Estimates for ideal, clean interfaces

With estimated r2SCAN+rVV10, we obtain for Gd₂BiO₂ (103) on a RbLuS₂ (101̄4) substrate (remark: this method failed a lab check: work of separation) a work of interfacial separation of 1.02 J/m^2.
With estimated r2SCAN+rVV10, we obtain for IrO₂ (101) on a CaAl₄O₇ (100) substrate (remark: this method failed a lab check: work of separation) a work of interfacial separation of 1.49 J/m^2.
Calculations on HfSiO₄ (101) on a MgH₂ (110) substrate with estimated r2SCAN+rVV10 yield a work of interfacial separation of 1.21 J/m^2.
Calculations on Ti₂AlN (0001) on a TiIr₃ (100) substrate with estimated r2SCAN+rVV10 yield a work of interfacial separation of 6.34 J/m^2.
With estimated r2SCAN+rVV10, we obtain for Ti₃AlC (100) on an In (001) substrate a work of interfacial separation of 2.07 J/m^2.
Calculations on Ho₂O₂Se (011̄1) on a TiO₂ (100) [P4₂/mnm] substrate with estimated r2SCAN+rVV10 yield a work of interfacial separation of 0.84 J/m^2.
With estimated r2SCAN+rVV10, we obtain for Pd₇Se₄ (110) on a KCuO₂ (110) substrate (remark: this method failed a lab check: work of separation) a work of interfacial separation of 0.88 J/m^2.
Calculations on YCu₅ (101̄0) on a Si (100) substrate with estimated r2SCAN+rVV10 (remark: this method failed a lab check: work of separation) yield a work of interfacial separation of 3.08 J/m^2.
With estimated r2SCAN+rVV10, we obtain for VH₂ (110) on a Li₃As (101̄1) substrate (remark: this method failed a lab check: work of separation) a work of interfacial separation of 1.28 J/m^2.
Calculations on Au (110) on a NaHF₂ (112̄0) substrate with estimated r2SCAN+rVV10 (remark: this method failed a lab check: work of separation) yield a work of interfacial separation of 0.4 J/m^2.
With estimated r2SCAN+rVV10, we obtain for Ta₂C (011̄1) on a CdSnAs₂ (110) substrate (remark: this method failed a lab check: work of separation) a work of interfacial separation of 1.96 J/m^2.
With estimated r2SCAN+rVV10, we obtain for P212121 BeO2H2(001) on Fm-3m BaS(100) a work of interfacial separation of 0.67 J/m^2.
With estimated r2SCAN+rVV10, we obtain for Hf(0001) on NaCl(110) (rock salt structure) (remark: this method failed a lab check: a work of adhesion's change between two substrates) a work of separation (WoS) of 0.76 J/m^2.
Calculations on rhombohedral Ga₂O₃ (101̄1) on a Bi₂MgO₆ (100) substrate with estimated r2SCAN+rVV10 yield a work of interfacial separation of 1.36 J/m^2.
With estimated r2SCAN+rVV10, we obtain for Sr₃BiN (110) on an InGaAs₂ (100) [zincblende (110)] substrate a work of interfacial separation of 0.8 J/m^2.
Calculations on P-421c Pd4S(001) on Fm-3m LiCl(100) with estimated r2SCAN+rVV10 (remark: this method failed a lab check: work of separation) yield a work of interfacial separation of 0.83 J/m^2.
With estimated r2SCAN+rVV10, we obtain for P63/mmc Lu(0001) on Cmcm Fe3Al2Si4(001) a work of interfacial separation of 3.87 J/m^2.
With estimated r2SCAN+rVV10, we obtain for CoAl₂O₄ (110) on a CuGaSe₂ (110) substrate a work of interfacial separation of 1.13 J/m^2.
Calculations on Im-3m Mo(100) on Fm-3m Co(100) with estimated r2SCAN+rVV10 yield a work of interfacial separation of 4.4 J/m^2.
Calculations on A15 W (100) on a ScPt₃ (100) substrate with estimated r2SCAN+rVV10 yield a work of interfacial separation of 5.22 J/m^2.
Calculations on CuInS₂ (101) on an AlWO₄ (201̄) substrate with estimated r2SCAN+rVV10 yield a work of interfacial separation of 0.89 J/m^2.
With estimated r2SCAN+rVV10, we obtain for Hf (0001) on a RuAl (111) substrate a work of interfacial separation of 5.61 J/m^2.
With estimated r2SCAN+rVV10, we obtain for the MgGa₂O₄ (001)/Tl (0001) interface (remark: this method failed a lab check: a work of adhesion's change between two substrates) a work of separation (WoS) of 0.52 J/m^2.
Calculations on V₃Sn (100) on a TmMg (110) substrate with estimated r2SCAN+rVV10 yield a work of interfacial separation of 2.76 J/m^2.